crystal, space group, functional, binding energy of the electron polaron [meV]
Bi2S2Se, #160, ML-r2SCAN+rVV10 and r2SCAN, 19